Estimates, from a fitted model

Each compound, then its ML-estimated static relative permittivity
Fe3Cr8La2O18 | 16.1
W3CsO8 | 27.1
MnSr3Ba3S6O26 | 9.4
Al2BaFe2O7 | 10.4
Zn0.74Cu0.26Cr2O4 | 10.3
LiBrO2 | 6.0
GdBa4B3O10 | 11.8
KLaNb2Se7 | 24.8
Al2CoS4 (Fd-3m, #227) | 11.3
Sb17P5Sr5O43 | 12.8
Co2.77Zn0.23O4 (Fd-3m, #227) | 10.7
Ni2O3 | 11.7
LiBr0.25Cl0.75 | 11.7
TiNdSbO6 | 20.5
BeVGeO5H | 8.5
In3K3As4 | 12.6
Co2Na3F7 | 6.9
PbTi0.34Sn0.66O3 | 486
P-1 Mn7Sb10Cl8O18 | 11.7
Ba2DyNbCe0.0072Pr0.0108O6.04 | 41.0
ZnLaSeO5H | 11.4
KH4ClO2 | 5.6
gadolinium titanium niobate | 31.4
K0.6Rb1.4O | 10.1
In2TaAsO8 | 14.5
Ba2DyNb0.95Sb0.05Ce0.018O6.04 | 38.2
Mg9Rb2Te3O19 | 8.6
technetium(III) iodide | 6.9
Ba2YbNb0.18Ta0.82Ce0.018O6.036 | 31.8
Hf2CdK2S6 | 17.8
SrSnSi3O9 | 7.3
AgSbMoTeO8 | 18.0